Co2OF2 (No. 1) by ML-r2SCAN → energy of formation -1.8 eV/atom
Ru2MnGa (No. 225) by ML-r2SCAN → energy of formation -0.3 eV/atom